Machine-learning estimates:

Ca₂NiIr₂Si (Cmcm, no. 63) by ML-r²SCAN => formation enthalpy -0.67 eV atom⁻¹
Ba2AuRhO6 (R3m) by ML-r²SCAN => CBM effective mass 5.7 m₀
orthorhombic calcium bromide (100)/hexagonal yttrium indium oxide (10-10) heterojunction by ML-r²SCAN+rVV10 with HSE06 band edges => valence band offset (CaBr₂ relative to YInO₃) 0.12 eV
amorphous Si49Sr24W16Sn11 oxide by ML-r²SCAN (remark: a learned potential made the glass) => static dielectric constant ε_0 8.0
amorphous In81Ba19 oxide by ML-r²SCAN+rVV10 (remark: a learned potential made the glass) => mass density 6.49 g/cm³
BaRhZn3 (Imma) by ML-r²SCAN, quasi-harmonic to first order => mean linear thermal expansion coefficient at 300 K from r2SCAN 13.0 ppm/°C
Y₅Ga₂As (Amm2, no. 38) by ML-r²SCAN => estimated energy band gap 0.00 eV
W₂Ir₃B₅ (Imm2, no. 44), neutral tungsten-site vacancy, W-rich by ML-r²SCAN => defect formation energy 2.13 eV
Si3(LaO3)(PO4) (Cm) by ML-HSE06 => ion-clamped dielectric constant 2.88
amorphous La₂₄.₈Si₁₆.₆O₃₅.₂N₂₃.₄ by ML-r²SCAN (remark: a learned potential made the glass) => estimated band gap (tail states included) 2.88 eV
Ba₃Hf₂WO₈ (P-3m1, no. 164) by ML-HSE06 => ion-clamped dielectric constant 4.70
Sn₂GeO₆ (R-3m, no. 166) by ML-r²SCAN (remark: without LO-TO splitting) => ω_max(Γ) 758 cm^-1
monoclinic nickel phosphorus trisulfide (001) covered by cubic SmRh (100) by ML-r²SCAN+rVV10 with HSE06 band edges (remark: this method failed a lab check; 4f levels left out) => n-type Schottky barrier height 1.07 eV
Cd₂Sb₂O₂S₃ (C2/m, no. 12), (31-1) facet, from the bulk band edges by ML-HSE06 => E_vac − E_VBM 5.44 eV
MnCo₃ (P6₃/mmc, no. 194), (10-10) facet by ML-r²SCAN => WF 4.46 eV
Ca₇Sb₂F₂₀ (Imm2, no. 44) by ML-r²SCAN => ion-clamped dielectric constant 2.52